Surrogate-model predictions

According to ML-predicted r²SCAN+rVV10, Pm-3m PrMg(110) on P213 RhSi(110) has a work of separation of 2.93 J/m².
According to ML-predicted r²SCAN+rVV10, TaB2(0001) (P6/mmm) on IrGe(001) (Pnma) has a work of separation of 4.34 J/m².
According to ML-predicted r²SCAN+rVV10, RuB2(100) (Pmmn) on Na(110) (Im-3m) has a work of separation of 1.75 J/m².
At the ML-predicted r²SCAN+rVV10 level, MgCN2(01-12) (R-3m) on Rb2Se3(110) (Cmc2_1) shows a work of separation of 0.3 J/m².
According to ML-predicted r²SCAN+rVV10, Sb2Te(0001) (P-3m1) on Er2O2Se(0001) (P-3m1) (remark: this method failed a lab check: work of separation) has a work of separation of 0.32 J/m².
At the ML-predicted r²SCAN+rVV10 level, FeCo(110) (Pm-3m) on AlGaAs2(100) (P-4m2) [zincblende (110)] (remark: this method failed a lab check: work of separation) shows a work of separation of 2.46 J/m².
At the ML-predicted r²SCAN+rVV10 level, GdNbO4(110) (C2/c) on SnTe(100) (Fm-3m) shows a work of separation of 0.48 J/m².
According to ML-predicted r²SCAN+rVV10, a film of Fe(110) on BaSO4(100) (baryte type) (remark: this method failed a lab check: a work of adhesion's change between two substrates) has a work of separation of 0.71 J/m².